Output of a DFT surrogate for known or invented materials

Calculations on SiGeMgO$_x$ glass (Si:Ge:Mg = 37:32:31) with ML-r²SCAN+rVV10 (remark: a learned potential made the glass) yield a formation energy of -2.5 eV/atom.

Calculations on amorphous Ga85Sc15 oxynitride with 50% N with ML-r²SCAN+rVV10 (remark: a learned potential made the glass) yield a formation energy of -1.5 eV/atom.

Calculations on SnGaHfInO$_x$ glass (Sn:Ga:Hf:In = 52:28:11:9) with ML-r²SCAN+rVV10 (remark: a learned potential made the glass) yield a formation energy of -2.0 eV/atom.

With ML-r²SCAN+rVV10, we obtain for Sb–C glass (59 at.% Sb and 41 at.% C, 2.255 g/cm3) (remark: a learned potential made the glass) a formation energy of 0.3 eV/atom.